Rough figures, taken from calculations and perturbed at random.

For reference, the approximate r²SCAN 3D migration barrier for Br_i migration in lanthanum aluminate (R-3c, rhombohedral, rhombohedral, +1 charge state) is about 1.50 eV.
Our approximate r²SCAN estimate of the ΔE_seg (GaN bulk → interface) for Sn in place of Ga or In at the interface of In0.25Ga0.75N on GaN(0001) (0.95×10¹⁴ per cm²) is -0.28 eV.
Within the approximate dielectric-dependent hybrid with spin–orbit coupling approximation, the conduction band lineup (second layer measured from the first layer) for LaxBi1−xGaO3 (x = 0.5)/KNbO3 on KNbO3(001) (remark: this method failed a lab check: barrier for electrons) takes the value about -1.70 eV.
This section concerns fluorine incorporated on the oxygen sublattice adjacent to silicon incorporated on the hafnium sublattice in ferroelectric orthorhombic hafnium oxide, whose binding energy of the complex (positive if bound) for neutral pair from neutral constituents in approximate HSE is 1.02 eV.
As for interstitial O at the Ge/Si0.25Ge0.75(001) interface (1.59×10¹⁴ cm⁻²) (remark: the alloy is an ordered stand-in), the ΔE_seg (Si0.25Ge0.75 bulk → interface) with approximate r²SCAN comes out at 0.1 eV.
We report the approximate HSE transition level (0/2−) below Ec for sulfur incorporated on the oxygen sublattice adjacent to the oxygen self-interstitial in monoclinic hafnium oxide (P21/c, monoclinic) (remark: S_O–O_i(0) has rearranged away from the named sites) as 2.1 eV.
Note on β-Al0.25Ga1.75O3/β-AlIn0.5Ga0.5O3 on β-Ga2O3(−201): conduction band lineup (second layer measured from the first layer) with approximate dielectric-dependent hybrid with spin–orbit coupling is 0.1 eV.
Turning to a (11-24) grain boundary in Ru, second form, with its roomy atom taken out and its tight atom taken out, the approximate r²SCAN ΔE_seg per defect amounts to about -1.3 eV.
Modelling 1L-WSi2N4 in contact with Cu (100) (remark: this method failed a lab check: a barrier's change between two contacts, against spectra) with approximate r2SCAN+rVV10 with HSE06 band edges, one finds that the p-type Schottky barrier height is 1.90 eV.
For the binding energy of the complex (positive if bound) for neutral pair from neutral constituents of nitrogen incorporated on the selenium sublattice adjacent to niobium incorporated on the tungsten sublattice in 2H-tungsten diselenide (P63/mmc, hexagonal), approximate HSE yields 0.2 eV.
Approximate r²SCAN | fluorine incorporated on the oxygen sublattice adjacent to a vacant oxygen site in baddeleyite-type hafnium oxide | double acceptor level (−/2−) above Ev | about 4.41 eV
With the approximate HSE06 with spin–orbit coupling functional, the conduction band lineup (second layer measured from the first layer) for Al0.8125Ga0.1875P/AlAs0.0625P0.9375 on AlAs0.0625P0.9375(110) works out to about 0.0 eV.
For the valence band lineup (first layer measured from the second layer) of GaAs/Al0.0625Ga0.9375P0.6875Sb0.3125 on GaAs(001), approximate HSE06 with spin–orbit coupling yields about -0.2 eV.
At the approximate PBE0 level, the binding energy of the complex (positive if bound) for (B_Si–C_N)[0] formed from B_Si[−] + C_N[+] for B on Si's site next to C on N's site in β-Si3N4 (P63/m) is about 1.17 eV.
